FrAg2Br3 in Cmcm; ML-r2SCAN+rVV10 (remark: without LO-TO splitting); highest-frequency Γ mode without LO–TO splitting 166 cm-1
CsAuF3 in I4/mmm, (101) surface plane, from the bulk band edges; ML-r2SCAN+rVV10; ionization energy 5.59 eV
I4/mcm Mo2B(001) deposited on Fm-3m Cs2TeBr6(100); ML-r2SCAN+rVV10 (remark: this method failed a lab check); work of separation per unit area 0.92 J/m²
copper diphosphide (CuP2) in C2/c; ML-HSE06 with spin-orbit coupling where it matters, averaged at 300 K, over all directions; HSE06 mean hole effective mass mh* 0.55 m0
CaMo in P4/nmm, (100) surface plane; ML-DFT-r2SCAN; E_ads(S) from r2SCAN -3.54 eV
Zn2Cd4Se3S3 in P1; ML-r2SCAN+rVV10; direction-averaged coefficient of linear thermal expansion (CLTE) at 300 K 5.1 ppm/K
CrB2 deposited on InGaAs2(110); ML-DFT-r2SCAN; specific interfacial energy 1.74 J/m²
amorphous Ga25.7W4.9Ta4.6O64.8; ML-r2SCAN+rVV10 (remark: a learned potential made the glass); ΔEf -2.19 eV/atom
monolayer ZrSe2 on IrTe2; ML-r2SCAN+rVV10; unrelaxed work of separation W_sep 0.30 J/m²
a-In0.8Mg0.2O1.4 on 4H-SiC; ML-r2SCAN with hybrid band edges (remark: a learned potential made the glass; this method failed a lab check); electron barrier height -1.85 eV
Y10CuAg2Sb3Pd2 in Pmm2; ML-DFT-PBEsol; modulus of rigidity (G) 30.3 GPa
amorphous Al17.2Si16.1Ta2.5O64.2; ML-DFT-r2SCAN (remark: a learned potential made the glass); predicted electronic gap counting tail states 4.18 eV
Rb2LiNp3Tl6Cl18 in P-1; ML-DFT-HSE06; predicted band gap Eg 3.43 eV
1L-PbI2 supported on ZrN(100); ML-r2SCAN+rVV10; unrelaxed work of separation W_sep 1.53 J/m²
Y2BrCl3F2 in P2221; ML-r2SCAN+rVV10; hole effective mass mh* 2.84 m0
FrSc2Ti18TlO40 in C2/c; ML-DFT-r2SCAN; compression modulus 66 GPa
I4/mmm Hf3Te2(001) deposited on Fm-3m PbS(100); ML-r2SCAN+rVV10 (remark: this method failed a lab check); work of separation per unit area 0.38 J/m²
β-AlIn0.25Ga0.75O3/β-Al1.5In0.25Ga0.25O3 heterojunction on a (001) β-Ga2O3 substrate; an ML model of a dielectric-dependent hybrid + SOC (remark: this method failed a lab check); conduction band offset (β-Al1.5In0.25Ga0.25O3 relative to β-AlIn0.25Ga0.75O3) 0.33 eV
Nb2TaC6 in P6/mmm, (21-31) surface plane; ML-DFT-r2SCAN; vacuum work function 4.14 eV
V5S4F9 in P-4; ML-r2SCAN+U; hole effective mass mh* 7.5 m0
AlGa2FeSi7Ir3 in Amm2; ML-DFT-HSE06; predicted band gap Eg 0.05 eV
Sr2Ag6In in C2/m; ML-DFT-r2SCAN; resistivity ρ at 300 K 21.9 μΩ-cm
amorphous germanium-arsenic-antimony-tellurium-selenium (25 at.% Ge, 3 at.% As, 4 at.% Sb, 20 at.% Te and 48 at.% Se); an ML model of a learned potential; mass per unit volume 4.51 g cm⁻³
WMo2O7 in Cc, (010) surface plane; an ML model of the study of adsorption in HSE06+D4 (starting from r2SCAN's structures); H adsorption energy (HSE06+D4) -0.81 eV
Mg3ZnO4 in P4/mmm, H interstitial defect (H_{i}), at the allowed chemical potentials that minimize its formation energy; ML-r2SCAN with HSE06 band edges (remark: further charges may be stable); defect formation enthalpy with the Fermi energy at midgap 2.09 eV
CoAlB in Fmmm, (011) surface; ML-DFT-r2SCAN; γ_surf 1.79 J/m²
interface between Ca(001) and TiB(101) (FeB structure); ML-r2SCAN+rVV10 (remark: this method failed a lab check); interface separation energy 1.99 J/m²
Ba2Sr4Sn3O15 in P-1, (01-1) surface; ML-DFT-r2SCAN; γ_surf 0.78 J/m²
Al0.1875Ga0.8125As/InAs heterojunction on a (001) InAs substrate; ML-HSE06 + SOC (remark: this method failed a lab check); valence band offset (Al0.1875Ga0.8125As relative to InAs) 0.23 eV
Si/In0.125Al0.6875Ga0.1875As0.875P0.125 heterojunction on a (001) GaAs substrate; ML-HSE06 + SOC (remark: this method failed a lab check); conduction band offset (In0.125Al0.6875Ga0.1875As0.875P0.125 relative to Si) 0.74 eV
LuNi2Ge2 in I4/mmm; ML-r2SCAN+rVV10; modulus of rigidity (G) 51 GPa
Ibam SiSe2(110)/R-3c GaF3(01-12); ML-r2SCAN+rVV10 with HSE06 band edges; valence band offset (SiSe2 relative to GaF3) 6.17 eV